Estimated by a model fitted to DFT

A complex of the Sb_In substitutional defect and Se on the P sublattice at nearest-neighbour separation in zinc-blende InP (space group F-43m) was studied in surrogate HSE06, where its binding energy (positive if they attract) (Fermi level at the valence band's top) equals -0.99 eV.

Within surrogate HSE06, Ga substituting for Si with the Sn-on-Si substitution as its nearest neighbour in α-quartz SiO2 (remark: shallow levels aren't counted) is found to have a transition level for -1/-2 relative to the VBM of 7.29 eV.

Within ML-predicted r2SCAN, Sr substituting B and migrating via a B vacancy with charge -4 in BN (zinc-blende) is found to have an energy barrier for diffusion (excluding formation) of 3.64 eV.

Within surrogate HSE06, the Te_O-V_O pair in α-quartz GeO2 (space group P3121) is found to have a charge-conserving binding energy for Te_O(+2) + v_O(+2) → Te_O–v_O(+4) of -0.41 eV.

A C_i interstitial next to a Ni_i interstitial in monoclinic HfO2 was studied in ML-predicted HSE06 (remark: shallow levels aren't counted), where its -2/-3 ionization level above the VBM equals 5.31 eV.

Ga on In's site next to interstitial Mn in c-In2O3 was studied in estimated HSE06, where its stabilization energy of the pair in Ga_In(0) + Mn_i(+4) → Ga_In–Mn_i(+4) equals 0.55 eV.

Co at an interstitial site adjacent to the In-on-Si substitution in hafnon, HfSiO4 was studied in ML-predicted HSE06, where its binding energy (attraction positive) for In_Si(-1) + Co_i(+3) → In_Si–Co_i(+2) equals 1.79 eV.

A nearest-neighbor pair of Sr on the Ga site and a S atom occupying an As site in zinc-blende GaAs was studied in estimated HSE06, where its neutral-state association energy equals 2.13 eV.

Within surrogate r2SCAN, S on F moving with a neighbouring V_F in the 0 charge state in orthorhombic YF3 is found to have a migration barrier of 0.93 eV.

Within ML-estimated HSE06, a fluorine atom at an interstitial site beside molybdenum replacing a gallium atom in β-Ga2O3 is found to have a binding energy of the +2 complex of 1.18 eV.

A single Be interstitial and interstitial N on neighbouring sites in monoclinic ZrO2 (space group P21/c) was studied in surrogate HSE06, where its binding energy at E_F = the host's own trapped hole's level equals -0.58 eV.

Within ML-predicted HSE06, a vacant Ga site adjacent to Na at a site normally held by Ga in wurtzite GaN (remark: shallow levels aren't counted) is found to have a transition level for -2/-4 relative to the VBM of 2.53 eV.

Within estimated HSE06, Mo on Al's site next to Y on Al's site in alpha-Al2O3 is found to have a complex binding energy with E_F at the conduction band's bottom of 0.66 eV.

The 1NN complex of Cr at an interstitial site with an interstitial O atom in 4H-SiC was studied in estimated HSE06 (remark: shallow levels aren't counted), where its 0/-1 ionization level above the VBM equals 2.37 eV.

Within surrogate HSE06, In on Si's site next to Zn on Si's site in diamond cubic Si (space group Fd-3m) is found to have a fixed-charge binding energy (q = 0) of 1.47 eV.

A Lu atom occupying a Zr site paired with a Re atom occupying a Si site in zircon (ZrSiO4) was studied in estimated HSE06, where its binding energy with the Fermi level at mid-gap equals 0.47 eV.